# Values estimated by a neural network for possibly hypothetical materials

MnCeH6 (space group C2/c, No. 15) | ML-HSE06 | estimated band gap 1.72 eV
Ga3SiN4 (space group P6_3mc, No. 186) | ML-DD-r2SCANH with spin-orbit coupling | estimated band gap 3.17 eV
Cs3TlSb2 (space group P63/m) | ML-HSE06 | estimated band gap 0.91 eV
KGaGeSe4 (space group I-4) | an ML model of an optimally tuned hybrid with spin-orbit coupling | estimated band gap 3.49 eV
MoScN2 (space group C2/m, No. 12) | ML-HSE06 | estimated band gap 0.24 eV
SnZnCaS4 (space group Fdd2, No. 43) | ML-DD-r2SCANH with spin-orbit coupling | estimated band gap 3.86 eV
InScMnSe3 (space group Pnma, No. 62) | ML-HSE06 | estimated band gap 1.47 eV
ZrSr2Si4O12 (space group P2_1/m, No. 11) | ML-HSE06 | estimated band gap 6.69 eV
Bi2SiO5 (space group Pnma, No. 62) | ML-HSE06 | estimated band gap 3.71 eV
MgNaBr2F (space group Pnma, No. 62) | ML-DD-RSH-CAM with spin-orbit coupling | estimated band gap 7.30 eV
MgF2 (space group Pnnm, No. 58) | ML-HSE06 | estimated band gap 9.47 eV
Al2ZnSe2S2 (space group C2, No. 5) | ML-HSE06 | estimated band gap 3.56 eV